Estimates for ideal, clean interfaces

Within ML-predicted r2SCAN+rVV10, a bcc Mo(110)/orthorhombic TlF(100) junction (remark: this method failed a lab check: work of separation) is found to have a separation work of 0.82 J m-2. Within ML-predicted r2SCAN+rVV10, a trigonal Ag2F(01-11)/tetragonal Mo3B2(100) junction is found to have a separation work of 2.6 J m-2. a monoclinic PbTi3O7(101)/cubic CeO2(111) junction was studied in ML-predicted r2SCAN+rVV10, where its separation work equals 1.16 J m-2. a cubic RuAl(110)/cubic MgRh2O4(110) junction was studied in ML-predicted r2SCAN+rVV10 (remark: this method failed a lab check: work of separation), where its separation work equals 3.42 J m-2. Within ML-predicted r2SCAN+rVV10, a monoclinic As2Se3(010)/tetragonal AgInSe2(110) junction is found to have a separation work of 0.31 J m-2. Within ML-predicted r2SCAN+rVV10, a monoclinic Nb6C5(11-1)/hexagonal ZrB2(11-20) junction is found to have a separation work of 3.85 J m-2. Within ML-predicted r2SCAN+rVV10, a tetragonal ZrO2(100)/hexagonal Li3P(0001) junction is found to have a separation work of 1.46 J m-2. Within ML-predicted r2SCAN+rVV10, a cubic NbN(100)/cubic LaP(100) junction (remark: this method failed a lab check: work of separation) is found to have a separation work of 1.19 J m-2. Within ML-predicted r2SCAN+rVV10, an orthorhombic Ba3P4(100)/tetragonal NaMgAs(101) junction is found to have a separation work of 0.52 J m-2. a hexagonal Pt2Ge(10-10)/tetragonal BaTe2(112) junction was studied in ML-predicted r2SCAN+rVV10 (remark: this method failed a lab check: work of separation), where its separation work equals 1.44 J m-2. Pbcn W2C(010) on P6/mmm NbB2(0001) was studied in ML-predicted r2SCAN+rVV10, where its separation work equals 5.55 J m-2. P63/mmc V2GaC(0001) on Pmmn Cu3Ge(001) was studied in ML-predicted r2SCAN+rVV10, where its separation work equals 4.08 J m-2. a NaCl-type NdTe(100)/orthorhombic CaSc2O4(001) junction was studied in ML-predicted r2SCAN+rVV10 (remark: this method failed a lab check: work of separation), where its separation work equals 0.96 J m-2. a cubic TaN(100)/thortveitite-type In2Si2O7(010) junction was studied in ML-predicted r2SCAN+rVV10 (remark: this method failed a lab check: work of separation), where its separation work equals 2.56 J m-2. Within ML-predicted r2SCAN+rVV10, a cubic ZrC(100)/monoclinic CoGe(110) junction is found to have a separation work of 2.53 J m-2. Within ML-predicted r2SCAN+rVV10, a fcc Pt(100)/B1 KI(110) junction (remark: this method failed a lab check: work of separation) is found to have a separation work of 0.9 J m-2. a cubic RhSi(111)/cubic V3Sb(111) junction was studied in ML-predicted r2SCAN+rVV10, where its separation work equals 4.98 J m-2. Within ML-predicted r2SCAN+rVV10, Pm-3m ScAl3(100) on Fm-3m Ni(110) is found to have a separation work of 4.51 J m-2. Within ML-predicted r2SCAN+rVV10, a L12 HfIr3(111)/cubic Laves phase YNi2(111) junction is found to have a separation work of 4.05 J m-2. Mo(110) on AlN(10−10) (wurtzite structure) was studied in ML-predicted r2SCAN+rVV10 (remark: this method failed its lab check), where its ideal work of separation (W_sep) equals 3.13 J m-2. a tetragonal TiGa3(101)/hexagonal WC(11-20) junction was studied in ML-predicted r2SCAN+rVV10, where its separation work equals 3.72 J m-2. Within ML-predicted r2SCAN+rVV10, a hcp Er(0001)/orthorhombic BaCO3(100) junction (remark: this method failed a lab check: work of separation) is found to have a separation work of 1.38 J m-2. Within ML-predicted r2SCAN+rVV10, a monoclinic Al2O3(100)/cubic YNiBi(100) junction is found to have a separation work of 0.69 J m-2. an orthorhombic Ir2Si(100)/tetragonal YSi2(001) junction was studied in ML-predicted r2SCAN+rVV10, where its separation work equals 5.2 J m-2.